Output of a DFT surrogate for materials that may not exist:

With ML-r2SCAN with HSE06 band edges, we obtain for Pr on Cd's site in MgCdO2 (space group Cm) (remark: further charges may be stable; 4f levels left out) a (0/+) donor level above the valence band of 2.3 eV.
With ML-r²SCAN, we obtain for AlGaN₂(0001) contacted by Sc₂Sb an interfacial energy of -0.7 J/m^2.
With ML-r²SCAN, we obtain for the Cr₃Mo/a-SiO₂ interface (remark: a learned potential made the glass) an unrelaxed work of adhesion of 1.8 J/m^2.
With ML-r²SCAN, we obtain for Ca₂LaRuO₆ (space group P2₁, no. 4) (remark: without LO-TO splitting) a top zone-centre optical mode of 707 cm-1.
With ML-r²SCAN, we obtain for non-crystalline La₂₀.₁Si₁₁.₂B₃.₇Zr₂.₂O₆₂.₇ (remark: a learned potential made the glass) a dielectric constant κ (static) of 16.
Calculations on amorphous Te46Co29Ta25 oxide with ML-r²SCAN (remark: a learned potential made the glass) yield a dielectric constant κ (static) of 18.
Calculations on Sr2BeSb2 (space group Ibam) with ML-r2SCAN+rVV10 yield a formation energy per atom of -0.9 eV atom⁻¹.
With ML-HSE06 + SOC, we obtain for the Cd₀.₇₅Mg₀.₂₅S/Ge heterojunction on a (001) GaAs substrate (remark: this method failed a lab check) a barrier height for electrons going from Cd₀.₇₅Mg₀.₂₅S to Ge of 0.3 eV.
With ML-HSE06 on a learned potential's paths, we obtain for O vacancy (V_{O}) diffusion in Ba₃₅PtO₃₆ (space group Amm2, no. 38) (ion charge: -2, path: the easiest) a diffusion barrier of 1.1 eV.
With ML-r²SCAN, we obtain for ScSm(AsO₄)₂ (100) (space group I4̄m2, no. 119) (from the bulk band edges) (remark: 4f levels left out) a VBM depth below vacuum of 8.2 eV.
Calculations on H in Al at 900 K with ML-r²SCAN yield a free energy of grain boundary segregation of -0.2 eV.
With ML-HSE, we obtain for N at the Se position in CsTeSe₃ (space group P2₁/c, no. 14) (remark: further charges may be stable) a (-/0) acceptor level above the valence band of 0.2 eV.